Estimates, from a fitted model

ML-estimated thermal conductivity [W/(cm K)]
Ge6N12Ti2Zr: 0.066
GeC9Cl13: 0.014
Cs4Er3Ge4S16Tl3: 0.0060
MgSnS2: 0.018
CoO11Si5: 0.044
BrF (bromine(I) fluoride): 0.013
BiSb2Zn2: 0.11
NaY(SO4)2 (sodium yttrium double sulfate): 0.028
Mn5Si0.89P0.11B2: 0.10
Pr3Ga5O12: 0.064
AsErS4: 0.022
S3Sb2Sm: 0.024
As2Cu: 0.13
As12AuRu4: 0.051
Yb1.8Sc0.2Si2O7: 0.042
RbMgHg: 0.10
AsSe2: 0.017
MgSiN2Y0.012Yb0.008O0.03 (space group Pna2_1): 0.18
Ba1.4La0.001F1.6: 0.17
AsPtSe: 0.11
Li2Ge2Se5: 0.017
NaPrW2O8: 0.023
Lu2SrTe4: 0.012
MoSnTe3 (space group R-3): 0.014